Neural-network predictions for known or invented materials (not simulated directly)

ML-r2SCAN+rVV10 gives bilayer TaCoTe2 (remark: this method failed a lab check) a work of adhesion (W_ad) of 0.372 J/m2.